Surrogate-model predictions

formula  space group  system  functional  result
monoclinic HfO2  P21/c  iron on the hafnium site paired with selenium on the oxygen site  ML-predicted HSE06  neutral-state association energy 1.89 eV
diamond-cubic Ge  Fd-3m  Ti on Ge's site next to interstitial F  ML-predicted HSE06  binding energy at E_F = mid-gap 0.5 eV
β-Ga2O3  -  single Ga vacancy as a nearest neighbour of the Ni_Ga substitutional defect  ML-HSE06  binding energy (positive if they attract) (between neutral defects) 0.94 eV
cubic BAs  -  Fe_B-Sc_B complex  surrogate HSE06  binding energy for Fe_B(-1) + Sc_B(0) → Fe_B–Sc_B(-1) 0.09 eV
C  Fd-3m  one C atom in an interstitial position next to a single Sb atom replacing C  surrogate HSE06  binding energy (positive if they attract) (Sb_C(+1) + C_i(-1) → Sb_C–C_i(0)) 3.81 eV
4H-SiC  -  Re_C-Si_C complex  ML-predicted HSE06  binding energy with the Fermi level at mid-gap 0.31 eV
zinc-blende GaAs  F-43m  extra, interstitial Na atom beside a C atom occupying a Ga site  surrogate HSE06  E_B (neutral) 0.79 eV
rutile SnO2  -  Co_i-Sn_i complex  surrogate HSE06  defect-pair binding energy for Co_i(+2) + Sn_i(+4) → Co_i–Sn_i(+6) -2.31 eV